Q: What does ML-r2SCAN give for Na3MgHgSbO6 (space group C2)?
A: The energy harvesting figure of merit in the optimum orientation is 1.5 GPa.

Task: estimate the ML-r2SCAN result for ordered Zr1.25Ti0.75Cu3Pb (space group F-43m).
Answer: Q_LSP (−ε′/ε″) at 633 nm 0.0

Task: estimate the ML-r2SCAN result for Ca7Pa4MoF44 (calcium protactinium molybdenum fluoride) (space group P1).
Answer: maximum local magnetic moment 0.9 μ_B

Task: estimate the ML-r2SCAN result for AgHf2CuO2Se2 (space group P-4m2).
Answer: V/N 16 Å³ per atom

Q: What does ML-r2SCAN+rVV10 give for Tl3PS3 (space group R3m)?
A: The m_e* along c is 0.4 mₑ.

Q: What does ML-r2SCAN give for Zr2Ti3Zn6InMo2N2 (space group P1)?
A: The hyperbolic bandwidth is 0.00 eV.

Task: estimate the ML-r2SCAN result for YPd12Sn3 (space group P4/mmm).
Answer: optical reflectivity R at 650 nm 63 %

Q: What does ML-r2SCAN give for ThAgH6 (thorium silver hydride) (space group R-3m)?
A: The hole eff. mass (ab plane) is 0.5 mₑ.

Q: What does ML-r2SCAN give for AsTa2S4 (space group P1)?
A: The E_coh with spin-orbit coupling is 5.2 eV/atom.

Q: What does ML-r2SCAN give for Ti5TaB9 (titanium tantalum boride) (space group Cmcm)?
A: The V/N is 9.3 Å³ per atom.

Q: What does ML-r2SCAN give for Ho3InO (holmium indium oxide) (space group Pm-3m)?
A: The C_abs/V of a small sphere in water (400–700 nm) is 17 μm²/μm³.

Q: What does ML-r2SCAN+U give for MgMnTeO6 (space group P-31c)?
A: The highest phonon frequency ω_max is 745 cm^-1.